ML-r2SCAN predicts that Ag6RuPd [Pm-3] has a bulk modulus of 127 GPa.
ML-r2SCAN gives AgGaAl4 [I41/amd] a bulk modulus of 83 GPa.
ML-r2SCAN+rVV10 gives ordered YNb4CoTe6.5S6.5 [P21/m] a bulk modulus of 32 GPa.
ML-r2SCAN predicts that ordered IrZn0.2Hg0.8 [P4/mmm] has a bulk modulus of 177 GPa.
ML-r2SCAN+rVV10 predicts that Ba5In4Te4S7 [Imm2] has a bulk modulus of 34 GPa.
ML-r2SCAN gives MgSc2O4 [C2/c] a bulk modulus of 160 GPa.
ML-r2SCAN predicts that ZrIrPd2RuPt9Rh2 [P4/mmm] has a bulk modulus of 255 GPa.
ML-r2SCAN gives Y2FeC [Immm] a bulk modulus of 68 GPa.
ML-r2SCAN gives Sc2Al2TlPtF18 [P1] a bulk modulus of 28 GPa.
ML-r2SCAN predicts that MnAg3TeSe [P1] has a bulk modulus of 48 GPa.
ML-r2SCAN gives Sc3Zn3As2Ru [P3m1] a bulk modulus of 107 GPa.
ML-r2SCAN gives ZrMn2Si2 [I4/mmm] a bulk modulus of 157 GPa.
ML-r2SCAN gives Y4BTe3 [Cmmm] a bulk modulus of 65 GPa.
ML-r2SCAN predicts that LaMnFe2 [R-3m] has a bulk modulus of 63 GPa.
ML-r2SCAN predicts that Mg2RuAg2 [I4/mmm] has a bulk modulus of 94 GPa.
ML-r2SCAN predicts that La2AgGa3 [Fmmm] has a bulk modulus of 66 GPa.